- Cs2Zr2O5 (Pbcn): ML-DFT-HSE06 predicted band gap E_g 5.57 eV
- B10H15N9Mg (P-1, No. 2): ML-DFT-HSE06 predicted band gap E_g 5.46 eV
- Ba3TaF11 (Fmmm, No. 69): ML-DFT-HSE06 predicted band gap E_g 7.09 eV
- Rb2WO4 (Pnma, No. 62): ML-GW (G0W0 from r2SCAN) predicted band gap E_g 7.79 eV
- SiGeTe4 (P1): ML-DFT-HSE06 predicted band gap E_g 0.97 eV
- Cs3TlGaBiSe5 (I41md, No. 109): ML-DFT-HSE06 predicted band gap E_g 2.23 eV
- Na2CdV2O7 (P-421m, No. 113): ML-DFT-HSE06 predicted band gap E_g 4.81 eV
- ScGaN2 (Pna21): an ML model of an optimally tuned hybrid predicted band gap E_g 4.41 eV